Please note that all values here are machine-learned estimates of the indicated method's results, not actual calculations or measurements. Some random noise has been added.

Q: What is the estimated r²SCAN interfacial segregation energy for an extra tungsten atom between lattice sites at the interface of germanium(001) with an overlayer of Yb₃Ge₅ (remark: an idealized interface)? A: about -2.3 eV.
Density functional theory with estimated r²SCAN puts the segregation energy (final minus initial energy as the dopant leaves the semiconductor interior for the best interface site) for iron at an interstitial site at the interface between a-Sc₀.₉Hf₀.₁O₁.₅₅ and silicon(001) (remark: an idealized interface; a learned potential made the glass) at 0.4 eV.
The binding energy (positive if they attract) (between neutral defects) for a vacancy of N next to Na on B's site in h-BN (P63/mmc), according to estimated HSE, is 7.24 eV.
For reference, the estimated r²SCAN relaxed work of separation for tin(100) on lithium fluoride (001) with oxygen at 9.9 atoms per nm² where the two meet (remark: not checked against measurements) is about 0.0 J/m^2.
The estimated r²SCAN value of the interfacial dopant segregation energy for indium at a site normally held by Si at the interface of silicon(001) with an overlayer of Ni₄B₃ (remark: an idealized interface) is about -1.1 eV.
Property: binding energy for neutral defects (positive = bound); system: the Ag–Ag complex (Ag_Hf–Ag_i) in ordered Hf0.5Zr0.5O2 (Pc, long-range-ordered alloy); estimated HSE value: 5.1 eV.
We report the estimated r2SCAN+rVV10 relaxed work of adhesion for the yttrium(0001)/Mo-terminated dimolybdenum boride (001) interface after the addition of a sheet density of 1.2e15 sulfur atoms per cm² (remark: this method has passed no lab check, and failed one on pairs that react) as about 1.6 J/m^2.
According to estimated r²SCAN, the segregation energy (energy change on moving the dopant from inside the semiconductor to its most stable interface site) for the YRh (relaxed from COD 2310893)/silicon(111) heterointerface hosting aluminum on a host lattice site (remark: an idealized interface) equals about -1.2 eV.
The separation energy per unit area (after relaxation, impurity kept on the side that minimizes the energy) that estimated r2SCAN+rVV10 assigns to the magnesium(0001)-on-baddeleyite-structured hafnium oxide (1̄11) interface carrying 0.40 ML of nitrogen (remark: this method failed a lab check: a work of adhesion's change between two substrates) is about 1.95 J/m^2.
Evaluating the interface segregation energy (lowest-energy interface site minus semiconductor bulk site) for the molybdenum interstitial located at the silicon(110)/zirconium monosilicide (FeB type) boundary (remark: an idealized interface) with estimated r²SCAN gives about -2.4 eV.
We report the estimated r²SCAN work of separation (relaxed, with the impurity staying on whichever surface gives the lower energy) for the platinum(001)-on-PtCoO₂(112̄0) interface carrying 5.8e14 magnesium atoms per square centimetre (remark: not checked against measurements) as 2.5 J/m^2.
The predicted interfacial segregation energy for one selenium atom in place of a host Si atom at the interface of Hf₃Si₂ on silicon(001) (remark: an idealized interface), using estimated r²SCAN, is -2.4 eV.
